{"formula": "SrIr2SnSb", "sg": "P4/nmm", "xc": "ML-r²SCAN", "energy width ΔE of the hyperbolic window [eV]": 0.000}
{"formula": "Gd2ICl", "sg": "P63/mmc", "xc": "ML-r²SCAN", "energy width ΔE of the hyperbolic window [eV]": 0.001}
{"formula": "Zn4AgAl", "sg": "P4/mmm", "xc": "ML-r²SCAN", "energy width ΔE of the hyperbolic window [eV]": 0.000}
{"formula": "Fe9Ge2As", "sg": "P6_3/mmc", "xc": "ML-r²SCAN", "energy width ΔE of the hyperbolic window [eV]": 0.000}
{"formula": "Ca4InGa3Pd5Au", "sg": "P-4m2", "xc": "ML-r²SCAN", "energy width ΔE of the hyperbolic window [eV]": 0.000}
{"formula": "Zr3NbRu2", "sg": "P4/mmm", "xc": "ML-r²SCAN", "energy width ΔE of the hyperbolic window [eV]": 0.000}
{"formula": "Sr2ZnGa", "sg": "P21/m", "xc": "ML-r²SCAN", "energy width ΔE of the hyperbolic window [eV]": 0.000}
{"formula": "SrNi2SnAs", "sg": "P4/nmm", "xc": "ML-r²SCAN", "energy width ΔE of the hyperbolic window [eV]": 0.000}
{"formula": "Li2AuSi2", "sg": "I4_1/amd", "xc": "ML-r²SCAN", "energy width ΔE of the hyperbolic window [eV]": 0.000}
{"formula": "CrCuSb2", "sg": "P-3m1", "xc": "ML-r²SCAN", "energy width ΔE of the hyperbolic window [eV]": 0.000}
{"formula": "EuScRh2Au6", "sg": "I-42m", "xc": "ML-r²SCAN", "energy width ΔE of the hyperbolic window [eV]": 0.000}
{"formula": "PtIr2Se6", "sg": "P-31m", "xc": "ML-r²SCAN+rVV10", "energy width ΔE of the hyperbolic window [eV]": 0.000}
{"formula": "Lu2YC", "sg": "P3m1", "xc": "ML-r²SCAN", "energy width ΔE of the hyperbolic window [eV]": 0.000}
{"formula": "Co3NiGa4", "sg": "P4/mmm", "xc": "ML-r²SCAN", "energy width ΔE of the hyperbolic window [eV]": 0.000}
{"formula": "SrLa3Mg6Be12", "sg": "P-62m", "xc": "ML-r²SCAN", "energy width ΔE of the hyperbolic window [eV]": 0.000}
{"formula": "Mo4CoPt", "sg": "Pmmm", "xc": "ML-r²SCAN", "energy width ΔE of the hyperbolic window [eV]": 0.000}
{"formula": "Ag9Ga2In", "sg": "P4/mmm", "xc": "ML-r²SCAN", "energy width ΔE of the hyperbolic window [eV]": 0.000}
{"formula": "LaNiGeSi2", "sg": "I4mm", "xc": "ML-r²SCAN", "energy width ΔE of the hyperbolic window [eV]": 0.000}
{"formula": "MgAl2Zn2Ga2", "sg": "R-3m", "xc": "ML-r²SCAN", "energy width ΔE of the hyperbolic window [eV]": 0.000}
{"formula": "Mg2Al3Ge", "sg": "P63/mmc", "xc": "ML-r²SCAN", "energy width ΔE of the hyperbolic window [eV]": 0.000}
{"formula": "Sc4Cl2SbAs", "sg": "P2/m", "xc": "ML-r²SCAN+rVV10", "energy width ΔE of the hyperbolic window [eV]": 0.012}
{"formula": "MgGa3", "sg": "P6_3/mmc", "xc": "ML-r²SCAN", "energy width ΔE of the hyperbolic window [eV]": 0.000}
{"formula": "SrMgZnNi2", "sg": "I-4m2", "xc": "ML-r²SCAN", "energy width ΔE of the hyperbolic window [eV]": 0.000}
{"formula": "Zr2Pd2La", "sg": "P42/mnm", "xc": "ML-r²SCAN", "energy width ΔE of the hyperbolic window [eV]": 0.000}
{"formula": "CaYAg10", "sg": "Pmmm", "xc": "ML-r²SCAN", "energy width ΔE of the hyperbolic window [eV]": 0.000}
{"formula": "Ca3Ni2P3", "sg": "Cmcm", "xc": "ML-r²SCAN", "energy width ΔE of the hyperbolic window [eV]": 0.282}
{"formula": "Y5Ni11Pt8", "sg": "P2_12_12_1", "xc": "ML-r²SCAN", "energy width ΔE of the hyperbolic window [eV]": 0.000}
{"formula": "La4ZrPS2", "sg": "P2/m", "xc": "ML-r²SCAN+rVV10", "energy width ΔE of the hyperbolic window [eV]": 0.000}
{"formula": "Al2InBi2", "sg": "P4/mbm", "xc": "ML-r²SCAN", "energy width ΔE of the hyperbolic window [eV]": 0.000}
{"formula": "CaRhCo2Ga", "sg": "P4/mmm", "xc": "ML-r²SCAN", "energy width ΔE of the hyperbolic window [eV]": 0.000}
{"formula": "Ta2V3Ru", "sg": "P-3m1", "xc": "ML-r²SCAN", "energy width ΔE of the hyperbolic window [eV]": 0.000}
{"formula": "Y2AgAl", "sg": "P4/mmm", "xc": "ML-r²SCAN", "energy width ΔE of the hyperbolic window [eV]": 0.000}